Machine-learning estimates for known or invented materials

With ML-r2SCAN with HSE06 band edges, we obtain for a film of CaMg2 on BAs(001) (remark: this method failed a lab check) a Schottky barrier height for electrons of 1.12 eV.
With ML-r2SCAN with HSE06 band edges, we obtain for Zr on Sc's site in Sc2WO6 (P42/mnm) (remark: further charges may be stable) a (1+/0) level relative to the valence band maximum of 3.16 eV.
With ML-r2SCAN+rVV10 with HSE06 band edges, we obtain for Ga(010) on HfSiO4(100) (zircon structure) a Schottky barrier height for electrons of 2.51 eV.
Calculations on a monolayer MoS2 channel with an amorphous Zr0.8Tm0.2O1.9 dielectric with ML-r2SCAN with hybrid band edges (remark: a learned potential made the glass; this method failed a lab check; 4f levels left out) yield a conduction band offset ΔEc (positive if lower in MoS2) of 2.20 eV.
Calculations on amorphous Sn47Si41W12 oxide with ML-r2SCAN+rVV10 (remark: a learned potential made the glass) yield an E-modulus of 73 GPa.
With ML-DFT-r2SCAN, we obtain for Ti6RuSn2 (Pm) a bulk elastic modulus of 123 GPa.
Calculations on cubic GaN(100) on cubic SrTiO3(100) with ML-r2SCAN+rVV10 with HSE06 band edges yield a valence band offset ΔEv (positive if lower in SrTiO3) of 0.59 eV.
Calculations on TaPd2 on BeTe(001) with ML-r2SCAN with HSE06 band edges (remark: this method failed a lab check) yield a Schottky barrier height for electrons of 1.99 eV.
Calculations on Np2H2SeS (P-3m1) with ML-DFT-r2SCAN yield a bulk elastic modulus of 77 GPa.
Calculations on FePtI2Cl2 (C2) with ML-r2SCAN+U+rVV10 yield an effective mass (holes) of 2.62 m_e.
With ML-r2SCAN+rVV10, we obtain for cubic KCl(100) on a tetragonal MgF2(100) substrate (remark: this method failed a lab check) a work of separation (WoS) of 0.27 J/m^2.
With ML-r2SCAN+rVV10 with HSE06 band edges, we obtain for cubic CuAu3(110) on a cubic ScAuSn(110) substrate (remark: this method failed a lab check) a Schottky barrier height for electrons of 0.28 eV.
With ML-DFT-r2SCAN, we obtain for IrCa2Sr3SO7 (P-4n2) (remark: without LO-TO splitting) an ω_max(Γ) of 774 cm^-1.
With ML-DFT-HSE06, we obtain for Sc substituting for Ge (Sc_Ge) in GeSe2 (P2_1/c) (remark: further charges may be stable) a (0/1−) level relative to the valence band maximum of 0.67 eV.
With ML-DD-RSH-CAM, we obtain for Ti on Ta's site in SnTa2O6 (C2/c) (remark: further charges may be stable) a (1+/0) level relative to the valence band maximum of 0.45 eV.
With ML-r2SCANh, we obtain for aluminum rhenium oxide (AlRe3O12) (R3m) an electronic dielectric constant of 2.57.
Calculations on SiGeTeS6 (I4/mmm) with ML-DFT-HSE06 yield an estimated band gap of 1.82 eV.
With ML-r2SCAN+rVV10, we obtain for RbPaCl6 (R-3m) an effective mass (holes) of 2.30 m_e.
With ML-r2SCAN+rVV10, we obtain for scandium indium selenide (ScInSe2) (Amm2) an estimated band gap of 0.00 eV.
Calculations on Ca3Sc5MnGa6 (C2/m) with ML-DFT-r2SCAN yield a formation energy from the elements of -0.49 eV/atom.
Calculations on CuYSeS (P3m1) with ML-DFT-r2SCAN yield an estimated band gap of 1.58 eV.
Calculations on GaAgTeS (I2_12_12_1) with ML-DFT-r2SCAN yield an estimated band gap of 1.06 eV.
Calculations on calcium chromium bismuth oxide (Ca2Cr2Bi2O11) (C2/m) with ML-DFT-r2SCAN yield an effective mass (holes) of 3.7 m_e.
With ML-DFT-r2SCAN, we obtain for the (201) facet of Mo3Sn2 intermetallic (Pnma) an E_vac − EF of 4.44 eV.